Machine-learning estimates, not calculations

hexagonal SrAs(10-10)/cubic GeTe(100) junction
functional: surrogate r²SCAN+rVV10
work per unit area to separate the interface into two free surfaces: 1.06 J m⁻²

fcc Ni(111)/cubic CoSi(111) junction
functional: surrogate r²SCAN+rVV10
work per unit area to separate the interface into two free surfaces: 4.06 J m⁻²

WC-type ZrTe(11-20)/cubic TmAu(111) junction
functional: surrogate r²SCAN+rVV10
work per unit area to separate the interface into two free surfaces: 1.84 J m⁻²

Fm-3m HoTe(100) on Fm-3m KCl(110)
functional: surrogate r²SCAN+rVV10
remark: this method failed a lab check: work of separation
work per unit area to separate the interface into two free surfaces: 0.35 J m⁻²

Ce(111)/Si-terminated 312 MAX-type Ti3SiC2(0001) stack
functional: surrogate r²SCAN+rVV10
remark: this method has passed no lab check, and failed one on pairs that react
reversible work per unit area to separate the interface into two free surfaces: 3.34 J m⁻²

AgMg(110) on CaF2(110) (fluorite structure)
functional: surrogate r²SCAN+rVV10
remark: this method failed a lab check: a work of adhesion's change between two substrates
reversible work per unit area to separate the interface into two free surfaces: 0.65 J m⁻²

L12 VIr3(110)/antifluorite Rh2P(110) junction
functional: surrogate r²SCAN+rVV10
work per unit area to separate the interface into two free surfaces: 4.6 J m⁻²

tetragonal TiSb2(112)/hexagonal NdGa2(0001) junction
functional: surrogate r²SCAN+rVV10
work per unit area to separate the interface into two free surfaces: 2.34 J m⁻²

monoclinic ZnAs2(100)/cubic Cu3TaS4(100) junction
functional: surrogate r²SCAN+rVV10
work per unit area to separate the interface into two free surfaces: 0.63 J m⁻²

bcc Li(110)/tetragonal Cr5B3(101) junction
functional: surrogate r²SCAN+rVV10
work per unit area to separate the interface into two free surfaces: 2.67 J m⁻²

hexagonal Hf2S(0001)/cubic LaZn(111) junction
functional: surrogate r²SCAN+rVV10
work per unit area to separate the interface into two free surfaces: 2.65 J m⁻²

monoclinic NbSb2(001)/cubic ScSb(100) junction
functional: surrogate r²SCAN+rVV10
work per unit area to separate the interface into two free surfaces: 1.54 J m⁻²